Output of a DFT surrogate for materials that may not exist (not simulated directly).

Zn$_3$Be$_2$O$_5$ (zinc beryllium oxide) (space group P2$_1$), (001) surface plane by ML-r2SCAN+rVV10 -> ionization potential 6.44 eV
Cs$_2$BaTa$_2$O$_7$ (cesium barium tantalum oxide) (space group I4/mmm), (001) surface plane by ML-r²SCAN -> ionization potential 3.27 eV
Sr$_6$N$_3$H$_2$Cl (space group P$\bar{3}$m1), (0001) surface plane by ML-r2SCAN+rVV10 -> ionization potential 4.51 eV
K$_2$Ni$_5$Co$_2$O$_6$(AsO$_4$)$_2$ (space group P$\bar{1}$), (001) surface plane by ML-r2SCAN+U+rVV10 -> ionization potential 3.45 eV
Ba$_2$NI (space group R$\bar{3}$m), (10$\bar{1}$4) surface plane by ML-r²SCAN -> ionization potential 2.98 eV
YGa$_6$Pb$_5$I$_{23}$ (yttrium gallium lead iodide) (space group P$\bar{1}$), (101) surface plane by ML-r2SCAN+rVV10 -> ionization potential 6.10 eV
ordered Na$_{0.5}$Li$_{0.5}$F (space group P3m1), (11$\bar{2}$0) surface plane by ML-r²SCAN -> ionization potential 7.49 eV
K$_3$Ta$_3$S$_6$(BS$_3$)$_2$ (space group P6$_4$22), (0001) surface plane by ML-r²SCAN -> ionization potential 5.07 eV
SrGeTeO$_6$ (space group P2$_1$/c), (10$\bar{1}$) surface plane by ML-r²SCAN -> ionization potential 6.81 eV
ErV3O9 (space group C2/c), (010) surface by ML-r²SCAN (remark: 4f levels left out) -> ionization potential 8.46 eV
Sr$_6$In(CN$_2$)$_2$N$_3$ (space group P2$_1$2$_1$2), (011) surface plane by ML-r²SCAN -> ionization potential 2.55 eV
HgAl$_2$S$_2$ (mercury aluminum sulfide) (space group R$\bar{3}$m), (10$\bar{1}$0) surface plane by ML-r2SCAN+rVV10 -> ionization potential 5.75 eV
Pb3Se2Br2 (space group C2/m), (40-3) surface by ML-r²SCAN -> ionization potential 5.47 eV
ordered Ba$_{2.5}$Sr$_{0.5}$MgC$_2$O$_8$ (space group C2), (001) surface plane by ML-r²SCAN -> ionization potential 4.07 eV
LiInSnO4 (space group Imma), (110) surface by ML-r2SCAN+U -> ionization potential 6.37 eV
Li$_3$CdHg$_2$As$_3$S$_9$ (space group Cmcm), (311) surface plane by ML-r2SCAN+rVV10 -> ionization potential 5.55 eV
Mg$_2$Ga$_2$Te$_5$ (magnesium gallium telluride) (space group P$\bar{3}$m1), (0001) surface plane by ML-r²SCAN -> ionization potential 4.77 eV
Zn$_4$(SO$_4$)Te (space group P2$_1$3), (100) surface plane by ML-r²SCAN -> ionization potential 5.80 eV
SrSnAs$_2$ (strontium tin arsenide) (space group I$\bar{4}$2d), (110) surface plane by ML-r²SCAN -> ionization potential 4.20 eV
ThCO4 (space group I-42d), (100) surface by ML-r²SCAN -> ionization potential 6.90 eV
CaB$_4$O$_7$ (space group Ama2), (100) surface plane by ML-r2SCAN+rVV10 -> ionization potential 6.07 eV
CsAsO$_3$ (space group P6$_3$/mmc), (10$\bar{1}$1) surface plane by ML-r2SCAN+rVV10 -> ionization potential 5.26 eV
AlN (space group Fm-3c), (100) surface by ML-r²SCAN -> ionization potential 4.68 eV
K$_2$SrS$_2$ (potassium strontium sulfide) (space group P$\bar{3}$m1), (0001) surface plane by ML-r²SCAN -> ionization potential 2.40 eV